Output of a DFT surrogate for real and hypothetical materials (not first-principles results)

* amorphous La74Al19Mo7 oxynitride with 34% N: ML-r2SCAN with HSE06's shift (remark: a learned potential made the glass; this method failed a lab check) predicted Tauc gap 3.16 eV
* La-Se-Ba-As glass (35 at.% Se, 27 at.% Ba and 3 at.% As, balance La): ML-r2SCAN with HSE06's shift (remark: a learned potential made the glass; this method failed a lab check) predicted Tauc gap 2.28 eV
* boron zinc aluminum oxide glass (B0.7Zn0.26Al0.04O1.37): ML-r2SCAN with HSE06's shift (remark: a learned potential made the glass; this method failed a lab check) predicted Tauc gap 5.50 eV
* amorphous Hf54N46 oxide: ML-r2SCAN with HSE06's shift (remark: a learned potential made the glass; this method failed a lab check) predicted Tauc gap 4.23 eV